Estimates from a network trained on simulations for real and hypothetical materials:

When NbYO₃ (C2) is calculated with ML-r2SCAN, the Fröhlich electron-phonon coupling parameter for holes is 1.6.
When FrK2Mg3H9 (R-3m) is calculated with ML-r²SCAN shifted to the HSE06 gap, the predicted absorption onset energy minus bandgap is 0.88 eV.
When Mn₄Sr₃CaO₁₂ (R3̄m) is calculated with ML-r2SCAN, the μ_0M_s is 0.00 T.
When Sr2Pd6In (C2/m) is calculated with ML-r2SCAN, the B is 95 GPa.
We ran ML-r2SCAN on CaAl₇SiPd₅ (Amm2) and found that its reflectance trough wavelength is 462 nm.
We ran ML-r2SCAN on Hf5Ru6Ca (Immm) and found that its ρλ product along the best axis is 15 ×10⁻¹⁶ Ω m².
We ran ML-r²SCAN+rVV10 shifted to the HSE06 gap on RbBa2NpS5 (Immm) and found that its index of refraction along c at a wavelength of 589 nm is 2.5.
When Ac on the Cu site in CuAcSe₂ (P2₁/c) is calculated with ML-HSE06 (remark: further charges may be stable), the donor ionization energy (+/0) is 0.1 eV.
We ran ML-r²SCAN+U on Cr₃BO₆ (Pnma) (at 300 K) and found that its ω at 50% κph accumulation is 104 cm-1.
We ran ML-r2SCAN on Mg3CrN4 (Pmn21) (at 300 K) and found that its κL along c is 33 W m-1 K-1.
When XeSe₄O₄F₂₀ (P2₁) is calculated with ML-r²SCAN+rVV10, the predicted electronic band gap Eg with SOC included is 3.4 eV.
We ran ML-r2SCAN on Cu₆Ba₂P₅ (I4/mmm) and found that its ρλ product along the best axis is 14 ×10⁻¹⁶ Ω m².